Estimated by a model fitted to DFT

Crystal  Symmetry  System  Theory  Remark  Result
alpha-quartz SiO2  -  extra Li atom between lattice sites paired with substitutional P on the O site at nearest-neighbour distance  surrogate HSE06  shallow levels aren't counted  0/-2 charge-state transition energy above the VBM 7.44 eV
ordered zinc-blende Si₀.₅Ge₀.₅  -  interstitial vanadium diffusion, charge state +1  surrogate HSE06  -  migration barrier 1.14 eV
HfO2  Pca21  Fe_int [+2], polar orthorhombic  estimated r2SCAN  -  migration enthalpy 2.69 eV
wurtzite GaN  -  interstitial Mn in the first coordination shell of the Mn interstitial  surrogate HSE06  -  pair binding energy (Mn_i(+2) + Mn_i(+2) → Mn_i–Mn_i(+4)) -1.05 eV
quartz-type GeO2  -  nearest-neighbour configuration of Li on the Ge sublattice and I on the O sublattice  ML-predicted HSE06  -  binding energy (attraction positive) for I_O(+1) + Li_Ge(-2) → I_O–Li_Ge(-1) 3.78 eV
wurtzite AlN  -  Ba substituting for Al as a nearest neighbour of Ni substituting for Al  ML-estimated HSE06  -  binding energy for E_F pinned at the valence band's top 0.46 eV
cubic ZnTe  -  Y at a site normally held by Zn with Ge on the Zn sublattice as its nearest neighbour  ML-estimated HSE06  -  charge-conserving binding energy for Ge_Zn(0) + Y_Zn(-1) → Ge_Zn–Y_Zn(-1) 0.21 eV
diamond cubic Si  Fd-3m  one Cu atom in an interstitial position next to the Pd-on-Si substitution  surrogate HSE06  shallow levels aren't counted  energy of the 0/-1 transition above the valence band top 0.85 eV